Machine-learning estimates, not calculations

surrogate HSE06 predicts that the Ag_Si-As_N complex in β-Si3N4 (remark: shallow levels aren't counted) has a location of ε(+3/+2) above the valence band edge of 0.27 eV.
ML-predicted HSE06 gives the 1NN complex of Re at a site normally held by Hf with Ag occupying one Hf site in polar orthorhombic HfO2 (remark: shallow levels aren't counted) a transition level above valence band (+1/0) of 1.29 eV.
ML-HSE06 predicts that one O atom in an interstitial position next to a single Sn atom replacing Ga in wurtzite GaN [P63mc] (remark: shallow levels aren't counted) has a E(+1/-1) − E_VBM of 2.06 eV.
ML-HSE06 predicts that the V_Si defect and one K atom in place of a host Si atom on neighbouring sites in α-quartz SiO2 [P3221] (remark: shallow levels aren't counted) has a 0/-1 level, VBM-referenced of 2.3 eV.
ML-estimated HSE06 predicts that the nearest-neighbour pair of Cu substituting for Ga and Zn occupying one Ga site in beta-Ga2O3 (remark: shallow levels aren't counted) has a E(-2/-3) − E_VBM of 3.34 eV.
ML-HSE06 gives K at a Si site paired with an extra, interstitial Mn atom in silicon (remark: shallow levels aren't counted) a transition level for 0/-1 relative to the VBM of 1.03 eV.
ML-estimated HSE06 predicts that As at a site normally held by N adjacent to the C-on-Al substitution in wurtzite AlN (remark: shallow levels aren't counted) has a (+1/0) level measured from the valence band maximum of 3.81 eV.
ML-HSE06 predicts that the C_N substitutional defect paired with the Cu interstitial at nearest-neighbour distance in BN [F-43m] (remark: shallow levels aren't counted) has a thermodynamic charge transition level (+1/0) from the valence band of 2.13 eV.
surrogate HSE06 predicts that substitutional Pt on the Ge site adjacent to Ba occupying one Ge site in germanium (remark: shallow levels aren't counted) has a transition level above valence band (+1/0) of 0.1 eV.
estimated HSE06 gives one As atom in place of a host Al atom next to interstitial Cr in α-Al2O3 [R-3c] (remark: shallow levels aren't counted) a transition level above valence band (-2/-3) of 7.75 eV.
ML-predicted HSE06 gives Ti on Ge's site next to Y on Ge's site in α-quartz GeO2 (remark: shallow levels aren't counted) a +2/+1 ionization level above the VBM of 0.41 eV.